Machine-learning estimates, not calculations

When cubic Ca<sub>2</sub>Nb<sub>2</sub>O<sub>7</sub>(110) deposited on SiC(110) (F-43m) is calculated with surrogate r2SCAN+rVV10, the work of separation is 1.4 J/m².
When Pnma CaH2(001) on R-3m RbTmO2(0001) is calculated with surrogate r2SCAN+rVV10, the work of separation is 0.3 J/m².
We ran surrogate r2SCAN+rVV10 on Fm-3m Co2MnSi(111) on R-3m SmSI(0001) (remark: this method failed a lab check: work of separation) and found that its work of separation is 0.6 J/m².
We ran surrogate r2SCAN+rVV10 on Pm-3m MgAu(110) on Pnnm PtO2(110) (remark: this method failed a lab check: work of separation) and found that its work of separation is 3.2 J/m².